Estimates, from a fitted model

Columns: ML-estimated C13 [gigapascals]; ML-estimated heat of formation [eV/atom]; ML-estimated elastic modulus [GPa]; ML-estimated volume per atom [Å³ per atom]
Co4OF6 (P42/nmc) is 80, -2.2, 98, 11.33
InGe2 is 35, 0.05, 52, 21.9
CoO3P is 64, -2.0, 120, 11.21
As2Cl is 13, -0.31, 23.0, 26.8
In0.995Eu0.005OBr is 15, -1.5, 48.6, 21.3
CaCd2 is 28, -0.32, 56, 25.7
HfN3 is 90, -0.73, 229, 10.83
F2 is 2.7, -0.22, 8.9, 15.15
Co0.99Mn0.01O2H2 is 28, -1.1, 79, 8.02
Sc0.44Al0.56N is 130, -1.8, 258, 11.21
LiS3Ta is 32, -1.2, 64, 18.90